Compound & Functional & Remark & Formation energy [eV per atom] \\
\hline
Si₇As₃₀Te₅₀Se₁₃ glass & ML-r2SCAN+D3 & a learned potential made the glass & 0.05 \\
Ga₇₉Sb₁₅Te₆ glass & ML-r2SCAN+D3 & a learned potential made the glass & -0.32 \\
Ga₃Si₃Sb₄₅Se₄₉ glass & ML-r2SCAN+D3 & a learned potential made the glass & -0.16 \\
Ge₁₁Te₁₃S₇₆ glass & ML-r2SCAN+D3 & a learned potential made the glass & -0.03 \\
amorphous Al59As26Ti8Mg7 oxynitride with 26% N & ML-r²SCAN & a learned potential made the glass & -2.34 \\
Ge₂₆Si₁₂Sb₁₃S₄₉ glass & ML-r2SCAN+D3 & a learned potential made the glass & -0.29 \\
amorphous Mg49Mn44Si7 oxide & ML-r²SCAN & a learned potential made the glass & -2.31 \\
amorphous As30Si23S47 & ML-r2SCAN+D3 & a learned potential made the glass & -0.34 \\
amorphous Sb36Al33Y31 oxide & ML-r²SCAN & a learned potential made the glass & -2.80 \\
78SiO₂·15.9La₂O₃·6.1Sc₂O₃ glass & ML-r²SCAN & a learned potential made the glass & -3.21 \\
amorphous Se33Y26Sc22Al19 oxide & ML-r²SCAN & a learned potential made the glass & -2.82 \\
Al₀.₆₉Si₀.₂₆La₀.₀₅O₀.₉₃₇N₀.₄₆₂ glass & ML-r²SCAN & a learned potential made the glass & -2.43 \\
amorphous Ga49Se17S34 & ML-r2SCAN+D3 & a learned potential made the glass & -0.69 \\
Al₀.₅₄Si₀.₄₃Ti₀.₀₃O₁.₀₁₄N₀.₄₇₇ glass & ML-r²SCAN & a learned potential made the glass & -2.37 \\
79Ga₂O₃·21Al₂O₃ glass & ML-r²SCAN & a learned potential made the glass & -2.43 \\
amorphous Sb31Si7Se50S12 & ML-r2SCAN+D3 & a learned potential made the glass & -0.26 \\
Ga₂₃As₆Te₇₁ glass & ML-r2SCAN+D3 & a learned potential made the glass & -0.10 \\
Ge₄₈Se₁₄S₃₈ glass & ML-r2SCAN+D3 & a learned potential made the glass & -0.17 \\
Ge₁₂Si₂₄S₆₄ glass & ML-r2SCAN+D3 & a learned potential made the glass & -0.51 \\
Ge₁₁Si₁₃As₁₁Se₆₅ glass & ML-r2SCAN+D3 & a learned potential made the glass & -0.22 \\
amorphous Sb6Ge8Ga3Se83 & ML-r2SCAN+D3 & a learned potential made the glass & -0.06 \\
Ga₈Ge₁₇Te₂₇Se₄₈ glass & ML-r2SCAN+D3 & a learned potential made the glass & -0.15 \\
Ge₂₈Sb₁₁S₆₁ glass & ML-r2SCAN+D3 & a learned potential made the glass & -0.25 \\
amorphous Al45Si35Ta20 oxide & ML-r²SCAN & a learned potential made the glass & -2.99 \\
Si₀.₇₂Ta₀.₂₃Al₀.₀₅O₁.₂₇₂N₀.₅₄₅ glass & ML-r²SCAN & a learned potential made the glass & -2.26 \\
Si₀.₆₁La₀.₃₄Sr₀.₀₅O₁.₀₀₄N₀.₅₁₇ glass & ML-r²SCAN & a learned potential made the glass & -2.57 \\
Ga₇Ge₁₆Se₇₇ glass & ML-r2SCAN+D3 & a learned potential made the glass & -0.15 \\
36.1Y₂O₃·63.9SiO₂ glass & ML-r²SCAN & a learned potential made the glass & -3.40 \\
60.7MgO·27SiO₂·12.4Y₂O₃ glass & ML-r²SCAN & a learned potential made the glass & -3.13 \\
Si₀.₆₂La₀.₂₂Sc₀.₁₆O₀.₉₈₂N₀.₅₅₂ glass & ML-r²SCAN & a learned potential made the glass & -2.52 \\
65.5Al₂O₃·27.6SiO₂·6.9Y₂O₃ glass & ML-r²SCAN & a learned potential made the glass & -3.15 \\
As₁₁Sb₁₆Te₇₃ glass & ML-r2SCAN+D3 & a learned potential made the glass & 0.07 \\